Surrogate-model predictions

With ML-predicted hybrid DFT (HSE06), we obtain for the Nb–Si complex (Nb_Ga–Si_Ga) in beta-Ga2O3 (space group #12) an association energy (neutral pair from neutral constituents, > 0 is attractive) of 0.01 eV.

With estimated hybrid DFT (HSE06), we obtain for S on Si's site next to Sc on Si's site in 4H-SiC (space group P63mc) an association energy (neutral pair from neutral constituents, > 0 is attractive) of 2.69 eV.

With estimated hybrid DFT (HSE06), we obtain for the Si–vacancy complex (Si_O–V_O) in m-HfO2 an association energy ((Si_O-V_O)^2+ formed from Si_O^0 + V_O^2+, > 0 is attractive) of 1.62 eV.

Calculations on the In–vacancy complex (In_Si–V_Si) in beta-Si3N4 with ML-hybrid DFT (HSE06) yield an association energy (neutral pair from neutral constituents, > 0 is attractive) of 1.59 eV.